Ba<sub>3</sub>Sc<sub>6</sub>Zn<sub>2</sub>Hg<sub>6</sub>S<sub>20</sub> [Cmcm, orthorhombic], temp. 300 K by ML-r2SCAN+rVV10 → isotopically pure κ<sub>ph</sub> 0.92 W/(m K)
YIn<sub>3</sub>O<sub>6</sub> [Pmma, orthorhombic] by ML-DFT-r2SCAN → electronic contribution to the dielectric constant from r2SCAN 4.36